Estimated by a model fitted to DFT

Crystal & Theory & Remark & Ideal work of separation (W$_{sep}$) [J/m^2] \\
\hline
Cmcm ScGe (010)/R$\bar{3}$m Ti$_8$C$_5$ (01$\bar{1}$2) interface & ML-predicted r2SCAN+rVV10 & - & 2.21 \\
I4/mmm In (101)/I4/mmm Th$_2$N$_2$Te (103) interface & ML-predicted r2SCAN+rVV10 & this method failed a lab check: work of separation & 0.8 \\
Pm$\bar{3}$m TmTl (111)/Fm$\bar{3}$m Rh$_2$P (111) interface & ML-predicted r2SCAN+rVV10 & - & 2.97 \\
Pm$\bar{3}$n V$_3$Si (110)/P$\bar{4}$3m Cu$_3$TaS$_4$ (110) interface & ML-predicted r2SCAN+rVV10 & this method failed a lab check: work of separation & 2.7 \\